The following values are all machine-learning estimates of the named functional's results, rather than calculations or measurements. Some random noise has been added.

Entry for the nearest-neighbour pair of an interstitial Ni atom and substitutional Sb on the N site in AlN (remark: all defects neutral): ML-HSE06 pairwise binding energy = 1.7 eV.
The entry for a defect pair in wurtzite GaN with the Co interstitial next to the N_i defect records the ML-HSE06 neutral binding energy (referenced to the two isolated neutral defects, positive if pairing is favoured) as 3.6 eV.
In this work, the defect binding energy (pair and separate parts all uncharged, positive means bound) for one Ni atom in an interstitial position adjacent to Si occupying one F site in fluorite CaF2 at the ML-HSE06 level is 3.79 eV.
Within ML-HSE06, the pair binding strength (energy by which the neutral pair lies below its separate neutral constituents) for 4H-SiC with P substituting for C sitting right next to Li occupying one Si site comes to about 3.7 eV.
The ML-HSE06 value of the neutral-pair binding energy (positive when the pair is more stable than its separate neutral parts) for a pair of adjacent defects in orthorhombic Si2N2O comprising the Zr-on-N substitution and a vacancy left by a missing O atom is 2.53 eV.
Turning to the nearest-neighbour configuration of the Cr_i defect and interstitial C in GaSb, the ML-HSE06 neutral-pair binding energy amounts to 2.84 eV.
With the ML-HSE06 functional, the pairing energy (isolated neutral defects minus neutral pair, positive if bound) for the 1NN complex of the Na-on-Ce substitution with an extra Nb atom between lattice sites in fluorite CeO2 works out to 5.4 eV.
